Calculated results with some random noise added

{"formula": "GaN", "case": "C_Ga-O_N pair", "xc": "approximate hybrid DFT (HSE06)", "charge-state transition level (2+/+) referenced to the VBM [eV]": 2.7}